# Estimates from a network trained on simulations for known or invented materials

We ran ML-DFT-r2SCAN on Ti2Ir2AlSb (space group I-42d) and found that its vibrational free energy F_vib at T = 600 K is -128 meV/atom.
When Cs2O (space group P42/mnm) is calculated with ML-DFT-r2SCAN, the second-order elastic constant C66 is 7.2 GPa.
We ran ML-DFT-r2SCAN on V5Ga5Si6 (space group Amm2, #38) and found that its density of states at the Fermi level is 0.341 per eV per atom.
When Y4AsTe3 (space group R-3m, #166) is calculated with ML-r2SCAN+rVV10, the Ranganathan–Ostoja-Starzewski anisotropy index is 1.95.
We ran ML-DFT-r2SCAN on Y5Hf2MgSc2 (space group P-1, #2) and found that its interband ε2 at 3 eV is 10.9.
When SrLi2BSe4 (space group I-42m, #121) is calculated with ML-DFT-r2SCAN, the ε1 at 633 nm is 2.4.
When Ni7GaSb2Te2 (space group Cmme, #67) is calculated with ML-DFT-r2SCAN, the interband ε2 at 5 eV is 6.74.
When a Ge-site vacancy (VGe) in ordered Ge0.3125Si0.6875 (space group Cm, #8) (under the most favorable growth conditions for the defect) is calculated with ML-r2SCAN with HSE06 band edges (remark: further charges may be stable), the defect formation energy of the 0 charge state for EF at the valence band edge is 3.28 eV.